Q: What does ML-r²SCAN give for Zn2Be11S12 (I-4m2)?
A: The stiffness matrix element C44 is 67 GPa.

Q: What does ML-r²SCAN give for CuNiAgPt (I-4m2)?
A: The stiffness matrix element C44 is 83 GPa.

Q: What does ML-r2SCAN+rVV10 give for Y9BiTe8As3Ru3 (I-4)?
A: The stiffness matrix element C44 is 34 GPa.

Task: estimate the ML-r2SCAN+rVV10 result for MnOSe (P3m1).
Answer: stiffness matrix element C44 6 GPa

Task: estimate the ML-r2SCAN+rVV10 result for Cs3Rh2Se4 (C2/c).
Answer: stiffness matrix element C44 11 GPa

Q: What does ML-r2SCAN+U give for TiAl3CrNi4O14 (Im-3)?
A: The stiffness matrix element C44 is 118 GPa.

Task: estimate the ML-r2SCAN+U result for Ca2GaVO6 (P21/c).
Answer: stiffness matrix element C44 112 GPa

Q: What does ML-r²SCAN give for Ni8Al (P4/nmm)?
A: The stiffness matrix element C44 is 143 GPa.